Estimated by a model fitted to DFT

We ran surrogate r2SCAN+rVV10 on the hexagonal Re (0001)/orthorhombic PtGe2 (010) interface and found that its work of separation per unit area is 3.2 J/m².
We ran surrogate r2SCAN+rVV10 on the rhombohedral RbNdSe2 (10-14)/trigonal CaCd2Sb2 (10-11) interface and found that its work of separation per unit area is 0.51 J/m².
We ran surrogate r2SCAN+rVV10 on the hexagonal BeO (0001)A/hexagonal GaN (10-10) interface and found that its work of separation per unit area is 1.65 J/m².
We ran surrogate r2SCAN+rVV10 on I41md NbP(001) on I4/mmm BaO2(001) (remark: this method failed a lab check: work of separation) and found that its work of separation per unit area is 4.13 J/m².
We ran surrogate r2SCAN+rVV10 on the cubic Pd13Te3 (111)/hexagonal Zn (0001) interface and found that its work of separation per unit area is 2.95 J/m².
When I4/mmm HfH2(101) on P63/mmc Mg(0001) is calculated with surrogate r2SCAN+rVV10, the work of separation per unit area is 1.57 J/m².
When I4/mmm VNi3(112) on Fm-3m BaF2(111) is calculated with surrogate r2SCAN+rVV10 (remark: this method failed a lab check: work of separation), the work of separation per unit area is 0.8 J/m².
We ran surrogate r2SCAN+rVV10 on the cubic CdS (110)/hexagonal MoS2 (0001) interface and found that its work of separation per unit area is 0.27 J/m².